Predictions of a model fitted to DFT for materials that may not exist:

When Cs3ZnCl5 in I4/mcm, #140 is calculated with ML-r²SCAN+rVV10, the effective mass of electrons is 0.5 m₀.
We ran ML-r²SCAN on Be4MoO7 in F-43m, #216 and found that its effective mass of electrons is 1.7 m₀.
We ran ML-r²SCAN+rVV10 on K3La3ZrSe8 in Pma2, #28 and found that its effective mass of electrons is 1.0 m₀.
We ran ML-r²SCAN+rVV10 on barium perrhenate (BaRe2O8) in C2/m, #12 and found that its effective mass of electrons is 2.5 m₀.